ML-r2SCAN meta-GGA gives the (11-20) Sc2O3 surface (P63cm) (from the bulk band edges) an E_vac − E_VBM of 5.93 eV.